Values estimated by a neural network for known or invented materials (not calculations).

| Formula | Space group | System | Functional | Remark | Result |
|---|---|---|---|---|---|
| Al4CaGe12 | Im-3 | - | ML-DFT (r2SCAN) | - | average speed of sound 3.25 km s⁻¹ |
| RuSrZn3 | C2/m | - | ML-DFT (r2SCAN) | - | absorptance averaged over the solar spectrum in the opaque limit 47.3 % |
| AgCa6Ga3Zn16 | R3m | - | ML-DFT (r2SCAN) | - | interband ε2 at 1.5 eV 34.7 |
| Ag2OsZn3 | Cmmm | - | ML-DFT (r2SCAN) | - | interband ε2 at 1.5 eV 23.5 |
| CuLa2Pd4Ru | Amm2 | - | ML-DFT (r2SCAN) | - | interconnect figure of merit ρλ 27.3 ×10⁻¹⁶ Ω m² |
| K2Na4Nb2TeSe7 | Fmm2 | - | ML-r2SCAN with spin–orbit coupling | - | valence-band linear Rashba/Dresselhaus spin-splitting coefficient 0.0977 eV Å |
| NaTbY2Ga2Te2Se4 | R3m | at 300 K | ML-r2SCAN+rVV10 | - | phonon frequency below which 90% of the heat is carried 96 cm⁻¹ |
| Ca2ScSi2 | Immm | - | ML-DFT (r2SCAN) | - | elastic tensor component C33 103 GPa |
| ZrNi3(10-10)/ZrSiO4(110) Schottky contact | - | - | ML-r2SCAN+rVV10 with HSE06 band edges | this method failed a lab check | p-type SBH 4.85 eV |
| Ba3TeZr4 | P4/mmm | - | ML-DFT (r2SCAN) | - | longitudinal wave speed cL 3.22 km s⁻¹ |
| BaGa4O7 | Pmn21 | - | ML-DFT (r2SCAN) | - | maximum polar LO phonon wavenumber 820 cm⁻¹ |
| Cu2InS4Sn | C222 | - | ML-r2SCAN+rVV10 | - | visible light transmission (VLT) through a 10 nm film 62.5 % |